Surrogate-model predictions for possibly hypothetical materials (not simulated directly):

| compound | symmetry | system | method | remark | ε(+/0) − E_v [eV] |
|---|---|---|---|---|---|
| ordered In0.5Al0.5N | Pmc21, orthorhombic | Sn atom occupying an In lattice site | ML-r2SCAN with HSE06 band edges | further charges may be stable | 2.48 |